# Approximate values from a learned model for materials that may not exist (not calculations)

Compound  Symmetry  Theory  Estimated energy gap [eV]
CaReN3  C2/c  ML-G0W0 with spin-orbit coupling  3.19
Fr2CaS2  P63/mmc  ML-G0W0 with spin-orbit coupling  3.38
BaSrGeSe4  P2_1/m  ML-HSE06 hybrid DFT  2.44
TeTcO4  Cc  ML-G0W0 with spin-orbit coupling  1.93
CsRbTlAlO4  I-4  ML-HSE06 hybrid DFT  3.21
AsMn5S8  F-43m  ML-HSE06 hybrid DFT  0.00
BaSr11V24O72  Pm  ML-G0W0 with spin-orbit coupling  5.14
SrV2O6  P-31m  ML-HSE06 hybrid DFT  3.07